# Predictions of a model fitted to DFT for materials that may not exist (not calculations)

* amorphous Y₀.₈Ge₀.₂O₁.₆ deposited on GaN: ML-r2SCAN with hybrid band edges (remark: a learned potential made the glass; this method failed a lab check) conduction band offset ΔE_c (positive if lower in GaN) 1.45 eV
* Hf₅Sn₃ deposited on β-Ga₂O₃ (001): ML-r2SCAN with HSE06 band edges (remark: this method failed a lab check) Schottky barrier Φ_n -0.06 eV
* monoclinic Ga₂O₃ (100)/cubic C (110) stack: ML-r2SCAN+rVV10 with HSE06 band edges valence band offset ΔE_v (positive if lower in C) -1.85 eV
* C₅H₇NO (space group C2/m, #12), (100) surface: ML-r²SCAN ionization potential (IP) 5.11 eV
* BaZn₃P₃ (space group Pm3̄n, #223): ML-r²SCAN shear modulus G 16.3 GPa
* LiCo₄H₅ (space group I4/m, #87): ML-r²SCAN shear modulus G 94 GPa
* CrO(PO₄) (space group P4₂/mbc, #135): ML-HSE06 ε_inf 3.42
* Sn (space group I41/amd), dilute Mn solute: ML-r²SCAN solution energy referenced to the solute's elemental chemical potential 0.54 eV
* Ba₂Sc₂Mg₁₅ (space group R3̄m, #166): ML-PBEsol bulk modulus K 33.5 GPa
* amorphous Ni₅₆W₁₂P₃₂: ML-r²SCAN (remark: a learned potential made the glass) mass per unit volume 8.96 g/cm3
* amorphous Hf94Sr6 oxynitride with 17% N: ML-r2SCAN with HSE06's shift (remark: a learned potential made the glass; this method failed a lab check) estimated Tauc bandgap E_g 4.05 eV
* amorphous Hf91Al9 oxynitride with 70% N: ML-r2SCAN with HSE06's shift (remark: a learned potential made the glass; this method failed a lab check) estimated Tauc bandgap E_g 2.98 eV
* In0.75Al0.25As/In0.5Al0.25Ga0.25As on GaSb(110): ML-HSE06 with spin–orbit coupling (remark: this method failed a lab check) valence band offset ΔE_v (positive if lower in In₀.₅Al₀.₂₅Ga₀.₂₅As) -0.06 eV
* Ba3SrZn2W2O12 (space group R3m), interstitial H: ML-HSE06 (remark: further charges may be stable) acceptor ionization energy (−/0) 4.18 eV
* K₃Rb₃Al₂As₄ (space group Ibam, #72), temperature: 300: ML-r2SCAN+rVV10 directionally averaged lattice thermal conductivity κ_l at 300 K for a monoisotopic composition (Peierls–Boltzmann equation, r2SCAN) 0.66 W/m-K
* Ta6V2Zn3O16 (space group R-3m): ML-r²SCAN ΔH_f -2.50 eV/atom
* BaSrPtO₃ (space group C2/m, #12): ML-r²SCAN (remark: without LO-TO splitting) highest optical phonon frequency at Γ 630 1/cm
* SrRh₂O₄ (space group Pbcm, #57): ML-r²SCAN directionally averaged lattice thermal conductivity κ_l at 300 K for a monoisotopic composition (Peierls–Boltzmann equation, r2SCAN) 17.0 W/m-K
* Al₅As₃Te₃ (space group Pmm2, #25), V_Te center: ML-DD-RSH-CAM (remark: further charges may be stable) acceptor ionization energy (−/0) 0.93 eV
* amorphous Ni₆₇Co₃₃: ML-r²SCAN (remark: a learned potential made the glass) mass per unit volume 8.97 g/cm3
* HfAl₃ deposited on BP (110): ML-r²SCAN interfacial energy γ 1.67 J m-2
* RaZn₂Si₂O₇ (space group Cmcm, #63), (110) surface, from the bulk band edges: ML-HSE06 ionization potential (IP) 7.93 eV
* Pt₂GaCrO₈ (space group Cmmm, #65), V_Pt[0] center, under platinum-rich conditions: ML-r²SCAN formation energy 5.24 eV
* Ca₃P₁₁ (space group Pbcn, #60): ML-r²SCAN electronic part of the relative permittivity at the r²SCAN level 8.1